Estimated by a model fitted to DFT

Formula	Symmetry	System	Theory	Remark	Result
monoclinic HfO2	-	complex of Si on the Hf site and a Mn atom at an interstitial site	surrogate HSE06	-	neutral binding energy 1.29 eV
4H-SiC	P63mc	Be_Si-Mn_i pair	ML-predicted HSE06	shallow levels aren't counted	transition level above valence band (+1/0) 1.33 eV